Provenance: each value below was estimated by a machine-learned model emulating the named method, and none was calculated or measured. Some random noise has been added.

Our ML-estimated HSE06 hybrid DFT estimate of the Eb (neutral pair from neutral constituents, isolated defects minus complex) for the Li–W complex (Li_Ge–W_Si) in zinc-blende Si0.5Ge0.5 (ordered alloy structure) is 2.6 eV.
Modelling the Ni(111)/RuO<sub>2</sub>(100) interface after the addition of Cr at a coverage of 3/4 ML (remark: not checked against measurements) with ML-estimated r2SCAN meta-GGA, one finds that the relaxed work of separation (impurity left on the energetically preferred surface) is 4.00 J/m².
Q: What is the ML-estimated HSE06 hybrid DFT Eb for neutral defects (positive = bound) for a substitutional P impurity at the Si site adjacent to a H interstitial defect in sinoite (Si2N2O)? A: about 2.15 eV.
The binding energy (> 0 is attractive) for neutral defects obtained with ML-estimated HSE06 hybrid DFT for a Sb substitutional on S adjacent to an Y substitutional on Mo in 2H-molybdenum(IV) sulfide is -0.2 eV.
For a single Li interstitial at the SiGe(100) face beneath a layer of Nb<sub>3</sub>Au (relaxed from COD 1510254) (remark: an idealized interface), the segregation energy (minimum dopant energy over interface sites minus its energy within the semiconductor) at the ML-estimated r2SCAN meta-GGA level of theory is -0.5 eV.
In this work, the relaxed interfacial work of separation for the interface between Os(0001) and MoN(10-10) containing an amount of N equivalent to 1/4 ML (remark: not checked against measurements) at the ML-estimated r2SCAN meta-GGA level is 1.8 J/m².
Turning to Ga_Ge-Mo_Ge in germanium, the ML-estimated HSE06 hybrid DFT binding energy (positive if they attract) (between neutral defects) amounts to about -0.5 eV.
Within ML-estimated HSE06 hybrid DFT, the binding energy (positive if they attract) (between neutral defects) for a defect pair of a vacant N site and a Li atom occupying a B lattice site in c-boron nitride comes to 5.25 eV.
We consider a nearest-neighbor S_Ge–Ruᵢ pair in Ge, for which the ML-estimated HSE06 hybrid DFT complex binding energy (positive = bound) for neutral defects is 2.08 eV.
With exchange and correlation described by ML-estimated HSE06 hybrid DFT, the binding energy (positive if they attract) (between neutral defects) for the Co–vacancy complex (Co_i–V_Ge) in diamond-cubic Ge is 3.5 eV.
In ML-estimated HSE06 hybrid DFT, the binding energy (positive if they attract) (between neutral defects) associated with the (W$_{Ge}$ + O$_{i}$) complex in diamond-cubic germanium is about 1.6 eV.
For Se on Si's site next to interstitial Zr in diamond cubic Si (Fd-3m), the ML-estimated HSE06 hybrid DFT E$_{bind}$ (positive means attraction) for neutral pair from neutral constituents is 1.1 eV.
In the case of the nearest-neighbour pair of an adsorbed Ni atom and an extra Sc atom on the monolayer in MoS<sub>2</sub> monolayer, the complex binding energy (sum of the two neutral formation energies minus that of the neutral pair) from ML-estimated HSE06 hybrid DFT is 1.62 eV.
For the incremental interstitial binding energy of the defect in diamond-cubic Ge (Fd-3m) made by adding interstitial Ta to the dopant-decorated vacancy Mg4V (remark: all defects neutral), ML-estimated HSE06 hybrid DFT yields about 2.6 eV.
Applied to CaO(001) coated with TiAl(101), with 1.0e15 C atoms per square centimetre at the boundary (remark: this method failed a lab check: a work of adhesion's change between two substrates), ML-estimated r2SCAN+rVV10 gives the relaxed interfacial work of separation as 1.5 J/m².
Density functional theory with ML-estimated HSE06 hybrid DFT puts the binding energy (positive if they attract) (between neutral defects) for an interstitial C atom neighboring Al substituting for Ge in zinc-blende SiGe (ordered alloy structure) at about 1.5 eV.
The ML-estimated HSE06 hybrid DFT functional places the total binding energy (energy released on assembling the neutral cluster from isolated neutral defects) for a vacancy whose nearest neighbours include one Al and one N in diamond cubic Si (Fd-3m) at about 3.7 eV.
The value we adopt for the ML-estimated r2SCAN+rVV10 relaxed separation work of Ir(111) on CaSnO<sub>3</sub>(001) with Cl at a dose of 1.2e15 cm^-2 between them (remark: this method failed a lab check: a work of adhesion's change between two substrates) is 1.1 J/m².
